Machine-learning estimates, not calculations

Task: estimate the surrogate HSE06 result for copper at a scandium site paired with magnesium at a scandium site in cubic Sc2O3 [Ia-3].
Answer: pair binding energy for a Fermi level at the conduction band's bottom -0.32 eV

Task: estimate the ML-estimated r2SCAN result for the interstitial Cr atom with charge +2 in WSe2 (bulk 2H).
Answer: energy barrier for diffusion (excluding formation) 1.03 eV

Q: What does ML-HSE06 give for the Ba_Si-C_Si complex in α-quartz SiO2?
A: The binding energy (positive if they attract) (Ba_Si(+1) + C_Si(0) → Ba_Si–C_Si(+1)) is 2.15 eV.

Q: What does ML-predicted HSE06 give for substitutional Ca on the Ga sublattice next to a Ge atom occupying a Ga site in In0.5Ga0.5As, with In and Ga in alternate (001) planes (the real alloy is mostly random)?
A: The reaction energy gain for Ca_Ga(-1) + Ge_Ga(+1) → Ca_Ga–Ge_Ga(0) is 0.29 eV.

Q: What does ML-estimated HSE06 give for the nearest-neighbour pair of N at a site normally held by O and Sc at a site normally held by In in bixbyite In2O3 [Ia-3]?
A: The binding energy at E_F = the host's own trapped hole's level is -0.15 eV.

Task: estimate the ML-predicted HSE06 result for the Mn_Zr-V_O complex in monoclinic ZrO2 [P21/c].
Answer: binding energy of the complex formed via Mn_Zr(-2) + v_O(+2) → Mn_Zr–v_O(0) 1.58 eV

Q: What does ML-HSE06 give for a H atom at an interstitial site beside Sn substituting for Si in β-Si3N4 [P63/m]?
A: The binding energy of the pair in charge state -1 is 1.01 eV.

Task: estimate the ML-predicted HSE06 result for Y migration by the vacancy mechanism in GaP [F-43m] (zinc-blende, on Ga's site, paired with a vacancy of Ga, charge -3).
Answer: migration barrier 2.33 eV

Q: What does ML-estimated HSE06 give for F on the N sublattice adjacent to Ba occupying one Ga site in alpha-GaN?
A: The binding energy (positive if they attract) (Fermi level at the valence band's top) is 0.7 eV.

Task: estimate the ML-predicted HSE06 result for the 1NN complex of an interstitial Be atom with one Al atom in place of a host Ge atom in SiGe, ordered as zinc blende (the real alloy is random).
Answer: fixed-charge binding energy (q = -1) 0.23 eV

Task: estimate the ML-estimated HSE06 result for Sr on Ti's site next to interstitial H in rutile TiO2 [P42/mnm].
Answer: binding energy (positive if they attract) (Sr_Ti(0) + H_i(+1) → Sr_Ti–H_i(+1)) 0.22 eV

Q: What does ML-predicted HSE06 give for interstitial N beside a Co_i interstitial in diamond cubic Si [Fd-3m]?
A: The binding energy of the pair in charge state +1 is 0.89 eV.

Q: What does ML-r2SCAN give for I on the Ru site paired with a Ru vacancy in Ru (hcp)?
A: The rate-limiting migration barrier is 2.3 eV.

Task: estimate the estimated HSE06 result for one Li atom in an interstitial position immediately neighbouring the Si-on-O substitution in β-Ga2O3 (remark: shallow levels aren't counted).
Answer: +5/+3 ionization level above the VBM 1.76 eV

Q: What does ML-estimated HSE06 give for a nearest-neighbor pair of the arsenic vacancy and substitutional iron on the gallium sublattice in ZB GaAs?
A: The E_B (neutral) is 1.39 eV.

Q: What does surrogate HSE06 give for an interstitial H atom adjacent to Mg at a site normally held by Ge in diamond-cubic Ge?
A: The binding energy associated with Mg_Ge(-2) + H_i(+1) → Mg_Ge–H_i(-1) is 1.1 eV.

Task: estimate the estimated HSE06 result for substitutional barium on the copper sublattice paired with substitutional indium on the copper sublattice in cuprite Cu2O.
Answer: pair binding energy (Ba_Cu(+1) + In_Cu(0) → Ba_Cu–In_Cu(+1)) 0.04 eV

Task: estimate the ML-estimated r2SCAN result for the -1 state of Ga_int in θ-Al2O3.
Answer: migration energy 0.53 eV

Q: What does ML-HSE06 give for the first-neighbour pair formed by Mo at a site normally held by Si and Al occupying one Si site in hafnon (HfSiO4)?
A: The complex binding energy, Al_Si(0) + Mo_Si(+2) → Al_Si–Mo_Si(+2) is 0.08 eV.

Q: What does ML-predicted HSE06 give for substitutional Fe on the Zn site as a nearest neighbour of the Mo_Zn substitutional defect in wurtzite ZnO (remark: shallow levels aren't counted)?
A: The ε(+2/+1) − E_V is 1.79 eV.

Q: What does surrogate r2SCAN give for Y atom at an interstitial site with charge +3 in GaSb [F-43m] (zinc-blende)?
A: The rate-limiting migration barrier is 1.34 eV.

Task: estimate the ML-estimated HSE06 result for Zr at a La site paired with a Mn_i interstitial in hexagonal La2O3 [P-3m1].
Answer: binding energy (attraction positive) for Zr_La(+1) + Mn_i(+2) → Zr_La–Mn_i(+3) 0.37 eV

Task: estimate the ML-HSE06 result for P_i(+3) in rhombohedral YOF.
Answer: activation energy for migration 1.54 eV

Task: estimate the surrogate HSE06 result for a complex of Ag at a Si site and F substituting for O in ZrSiO4 [I41/amd] (remark: shallow levels aren't counted).
Answer: 0/-1 level below the conduction band minimum 4.71 eV

Task: estimate the ML-HSE06 result for a complex of Mo substituting for Ce and the Se-on-O substitution at nearest-neighbour separation in fluorite CeO2 (remark: shallow levels aren't counted).
Answer: E_C − ε(+2/+1) 1.01 eV

Task: estimate the ML-estimated HSE06 result for a complex of a Ge atom occupying an Al site and a Sr atom occupying an Al site in wurtzite AlN [P63mc] (remark: shallow levels aren't counted).
Answer: transition level below conduction band (+1/0) 4.76 eV

Task: estimate the surrogate HSE06 result for the nearest-neighbour configuration of Si at a site normally held by Ca and Na at a site normally held by Ca in CaF2 [Fm-3m].
Answer: binding energy (positive if they attract) (Na_Ca(-1) + Si_Ca(+2) → Na_Ca–Si_Ca(+1)) 1.06 eV

Task: estimate the ML-predicted HSE06 result for a nearest-neighbor pair of interstitial sodium and a chromium atom at an interstitial site in zinc-blende InP [F-43m].
Answer: energy released by the reaction Cr_i(+2) + Na_i(+1) → Cr_i–Na_i(+3) -0.44 eV

Q: What does ML-estimated HSE06 give for a nearest-neighbor pair of a vacant Mg site and Nb at a Mg site in rock-salt MgO?
A: The binding energy evaluated at the conduction band's bottom is 0.29 eV.

Q: What does ML-r2SCAN give for vacancy-mediated Cr_N (V_N partner) in TiN [Fm-3m] (rock-salt)?
A: The rate-limiting migration barrier is 3.86 eV.

Task: estimate the estimated HSE06 result for As on C's site next to Au on C's site in diamond (remark: shallow levels aren't counted).
Answer: transition level above valence band (0/-1) 3.06 eV

Task: estimate the ML-predicted HSE06 result for As on B's site next to Y on B's site in cubic BAs.
Answer: binding energy of the +1 complex 0.03 eV